Surrogate-model predictions

## Pnma LaFeO3(100) on Pm-3m ScF3(110)
surrogate r2SCAN+rVV10 results
work of separation: 1.77 J/m2

## P4/mmm TiAl(110) on P4/mmm Sr2Nb5O9(001)
surrogate r2SCAN+rVV10 results
work of separation: 2.47 J/m2

## CuZn(110)/AlN(11−20)
surrogate r2SCAN+rVV10 results
remark: this method failed its lab check
work of separation: 1.57 J/m2

## Cmc21 Cs2S3(110) on Pmn21 AgCd2GaS4(010)
surrogate r2SCAN+rVV10 results
work of separation: 0.49 J/m2

## HoTe(100) [Fm-3m]/NaH(100) [Fm-3m]
surrogate r2SCAN+rVV10 results
remark: this method failed a lab check: work of separation
work of separation: 0.35 J/m2

## Cu(110) [Fm-3m]/RuTe2(110) [Pa-3]
surrogate r2SCAN+rVV10 results
remark: this method failed a lab check: work of separation
work of separation: 1.91 J/m2

## P63/mmc Re(10-10) on R-3m SmSI(0001)
surrogate r2SCAN+rVV10 results
remark: this method failed a lab check: work of separation
work of separation: 0.47 J/m2

## Ca(111) [Fm-3m]/YSi2(10-11) [P6/mmm]
surrogate r2SCAN+rVV10 results
work of separation: 1.57 J/m2

## Li(110) on SrMoO3(110) (cubic perovskite structure)
surrogate r2SCAN+rVV10 results
remark: this method has passed no lab check, and failed one on pairs that react
work of separation: 1.61 J/m2

## Os(0001)/Na2O(110)
surrogate r2SCAN+rVV10 results
remark: this method failed a lab check: a work of adhesion's change between two substrates
work of separation: 1.19 J/m2

## Ni(001)/YOF(0001)
surrogate r2SCAN+rVV10 results
remark: this method failed a lab check: a work of adhesion's change between two substrates
work of separation: 0.67 J/m2

## TbPO4(110) [I41/amd]/PtS(110) [P42/mmc]
surrogate r2SCAN+rVV10 results
work of separation: 0.64 J/m2

## ScB12(100) [Fm-3m]/AlN(11-20) [P63mc]
surrogate r2SCAN+rVV10 results
remark: this method failed a lab check: work of separation
work of separation: 3.54 J/m2

## C2/m TaAs2(20-1) on Fm-3m Na2S(111)
surrogate r2SCAN+rVV10 results
remark: this method failed a lab check: work of separation
work of separation: 0.41 J/m2

## Fm-3m AgCl(100) on Im-3 IrAs3(100)
surrogate r2SCAN+rVV10 results
work of separation: 0.73 J/m2

## Pbcn W2C(101) on Pnma TlF3(010)
surrogate r2SCAN+rVV10 results
remark: this method failed a lab check: work of separation
work of separation: 4.65 J/m2

## Ir2Si(010) [Pnma]/YScO3(100) [Pnma]
surrogate r2SCAN+rVV10 results
remark: this method failed a lab check: work of separation
work of separation: 1.84 J/m2

## SrMg2N2(0001) [P-3m1]/SiSe2(010) [Ibam]
surrogate r2SCAN+rVV10 results
work of separation: 0.28 J/m2

## RuP2(101) [Pnnm]/AgGaS2(101) [I-42d]
surrogate r2SCAN+rVV10 results
work of separation: 1.24 J/m2

## ZrGe2(001) [Cmcm]/HgIn(01-12) [R-3m]
surrogate r2SCAN+rVV10 results
work of separation: 1.26 J/m2

## YbIn(100) [Pm-3m]/PtGeSe(010) [Pca21]
surrogate r2SCAN+rVV10 results
remark: this method failed a lab check: work of separation
work of separation: 2.13 J/m2

## P6222 NbGe2(10-10) on R-3c AlF3(11-20)
surrogate r2SCAN+rVV10 results
remark: this method failed a lab check: work of separation
work of separation: 0.92 J/m2

## CuAl(10-1) [C2/m]/Hf2Si(101) [I4/mcm]
surrogate r2SCAN+rVV10 results
work of separation: 3.4 J/m2

## TiN(100) [Fm-3m]/Cs2GeF6(110) [Fm-3m]
surrogate r2SCAN+rVV10 results
remark: this method failed a lab check: work of separation
work of separation: 0.57 J/m2